According to ML-r²SCAN+U, rhombohedral NiTi3O6 (R3) has a hole effective mass of 7.6 m0.
At the ML-r2SCAN level, the (10-11) facet of trigonal CaSn4O9 (P321) shows a surface energy γ of 1.11 J/m^2.
According to ML-r²SCAN+rVV10, melt-quenched amorphous Si:H (36 at.% H, 2.074 g/cm3) (remark: a learned potential made the glass) has a formation energy per atom (E_form) of 0.21 eV per atom.
According to ML-r2SCAN, the (100) surface of CaRuB4 (Cmmm) has an electron work function of 3.95 eV.
At the ML-r²SCAN+rVV10 with HSE06 band edges level, the Au(001)/Y2Si2O7(110) interface shows an electron barrier height of 3.23 eV.
At the ML-r2SCAN level, Sr3Nb on amorphous ZrO2 with 4.5 O/nm² between them (remark: a learned potential made the glass) shows a W_sep (unrelaxed) of 3.34 J/m^2.
At the ML-r2SCAN level, In14Sc7Ti13O30 (Pm) shows a formation energy from the elements of -2.60 eV per atom.
According to ML-r2SCAN, SrScRhS4 (R3m) has a formation energy from the elements of -1.60 eV per atom.
According to ML-r²SCAN+rVV10, the monolayer PbI2/RuO2(110) interface has a W_ad (unrelaxed) of 0.29 J/m^2.
According to ML-r2SCAN, orthorhombic ScZr3N5 (Cmcm) has an estimated E_g of 0.22 eV.
According to ML-r2SCAN, tetragonal Zn3Si2P2Se4 (I-42d) (temperature: 300 K) has an isotopically pure lattice thermal conductivity of 9.5 W/m·K.
According to ML-r2SCAN, the neutral hafnium vacancy (V_Hf) in cubic Hf6Ru7Pd16 (Fm-3m) (Hf-rich) has a ΔE_f of 4.21 eV.
According to ML-r²SCAN+rVV10, melt-quenched amorphous Hf18.4Si12.5Ba8.2O42.6N18.3 (remark: a learned potential made the glass) has a Young's modulus of 97 GPa.
At the ML-r2SCAN level, the (102) facet of monoclinic YPtSi2 (P2/m) shows a DFT-r2SCAN H2O adsorption energy of -0.87 eV.
At the ML-r2SCAN level, Nd2Tb4O9 (C2/m) shows a formation energy from the elements of -3.77 eV per atom.
At the ML-r²SCAN with HSE06 band edges level, Dy vacancy in Dy3Au3P4 (I-43d) (remark: further charges may be stable; 4f levels left out) shows an acceptor ionization energy (0/-1) of 0.14 eV.